Calculated results with some random noise added

hexagonal BN, (C_N–B_N) defect complex by approximate HSE06 -> transition level above valence band (-1/-2) 4.69 eV
m-HfO₂, (Ta_Hf–N_O) defect complex by approximate HSE06 -> transition level above valence band (0/-1) 4.86 eV
beta-Si3N4 in P63/m, P on Si's site next to a vacancy of Si by approximate HSE06 (remark: P_Si–v_Si(-5) may not be converged; P_Si–v_Si can rearrange into a lower defect) -> transition level above valence band (-3/-5) 5.71 eV
α-Al2O3 in R-3c, Ga on Al's site next to interstitial O by approximate HSE06 (remark: some electrons of Ga_Al–O_i(-4) may be the host's own; Ga_Al–O_i(-4) may not be converged) -> transition level above valence band (-2/-4) 7.81 eV